Approximate values from a learned model for real and hypothetical materials (not calculations).

Calculations on an InAlAs (In fraction 0.625)/AlGaSb (Al fraction 0.625) heterostructure on a (001) InAs substrate with ML-HSE06 with spin–orbit coupling (remark: this method failed a lab check) yield a hole barrier from the first layer into the second of -0.47 eV.
Calculations on an AlGaN (Al fraction 0.3125)/InAlN (In fraction 0.375) heterostructure on a (0001) Al0.5Ga0.5N substrate with ML-HSE06 with spin–orbit coupling (remark: this method failed a lab check) yield a hole barrier from the first layer into the second of -0.34 eV.
With ML-HSE06 with spin–orbit coupling, we obtain for AlSb/AlAs0.0625Sb0.9375 on InP(001) (remark: this method failed a lab check) a hole barrier from the first layer into the second of 0.05 eV.
Calculations on a CdSSe (Se fraction 0.4375)/InAlSb (In fraction 0.125) heterostructure on a (001) AlAs0.125Sb0.875 substrate with ML-HSE06 with spin–orbit coupling (remark: this method failed a lab check) yield a hole barrier from the first layer into the second of -1.41 eV.
Calculations on an In0.3125Ga0.6875As0.75Sb0.25/Zn0.625Cd0.375S0.5625Se0.4375 heterostructure on a (001) InP substrate with ML-HSE06 with spin–orbit coupling (remark: this method failed a lab check) yield a hole barrier from the first layer into the second of 1.27 eV.
Calculations on a SiGe (Ge fraction 0.21875)/SiGe (Ge fraction 0.5) heterostructure on a (001) Si0.5Ge0.5 substrate with ML-HSE06 with spin–orbit coupling (remark: this method failed a lab check) yield a hole barrier from the first layer into the second of -0.16 eV.
With ML-HSE06 with spin–orbit coupling, we obtain for a ZnS/AlAsP (P fraction 0.9375) heterostructure on a (001) GaAs substrate (remark: this method failed a lab check) a hole barrier from the first layer into the second of -0.58 eV.
With ML-HSE06 with spin–orbit coupling, we obtain for an InGaSb (In fraction 0.1875)/GaAsSb (Sb fraction 0.9375) heterostructure on a (001) GaSb substrate (remark: this method failed a lab check) a hole barrier from the first layer into the second of 0.08 eV.
With ML-HSE06 with spin–orbit coupling, we obtain for an In0.3125Al0.3125Ga0.375N/AlGaN (Al fraction 0.5) heterostructure on a (0001) ZnO substrate (remark: this method failed a lab check) a hole barrier from the first layer into the second of 0.29 eV.
With ML-HSE06 with spin–orbit coupling, we obtain for an AlAsSb (Sb fraction 0.875)/InAlAs (In fraction 0.4375) heterostructure on a (001) In0.5Ga0.5As substrate (remark: this method failed a lab check) a hole barrier from the first layer into the second of 0.71 eV.
With ML-HSE06 with spin–orbit coupling, we obtain for an In0.0625Al0.4375Ga0.5N/InAlN (In fraction 0.3125) heterostructure on a (0001) Al0.1875Ga0.8125N substrate (remark: this method failed a lab check) a hole barrier from the first layer into the second of -0.23 eV.
With ML-HSE06 with spin–orbit coupling, we obtain for a GaAs/In0.5625Al0.375Ga0.0625P heterostructure on a (110) InP substrate (remark: this method failed a lab check) a hole barrier from the first layer into the second of 0.64 eV.
Calculations on an AlAsSb (Sb fraction 0.125)/In0.3125Al0.5625Ga0.125P heterostructure on a (001) GaAs substrate with ML-HSE06 with spin–orbit coupling (remark: this method failed a lab check) yield a hole barrier from the first layer into the second of 0.50 eV.
Calculations on an InGaAs (In fraction 0.5)/Cd0.375Mg0.625S0.1875Se0.8125 heterostructure on a (001) AlAs0.5Sb0.5 substrate with ML-HSE06 with spin–orbit coupling (remark: this method failed a lab check) yield a hole barrier from the first layer into the second of 1.46 eV.
With ML-HSE06 with spin–orbit coupling, we obtain for a MgSTe (Te fraction 0.25)/In0.1875Al0.6875Ga0.125P heterostructure on a (001) GaAs substrate (remark: this method failed a lab check) a hole barrier from the first layer into the second of -0.41 eV.
With ML-HSE06 with spin–orbit coupling, we obtain for an In0.1875Al0.125Ga0.6875As/AlGaAs (Al fraction 0.25) heterostructure on a (001) MgS substrate (remark: this method failed a lab check) a hole barrier from the first layer into the second of 0.15 eV.